* R-3m RbLaO2(10-14) on F-43m YNiBi(110): ML-r2SCAN+rVV10 interfacial dipole -2.76 eV
* ScCuZn5 [P4/mmm]: ML-r2SCAN stiffness coefficient c<sub>11</sub> 159 GPa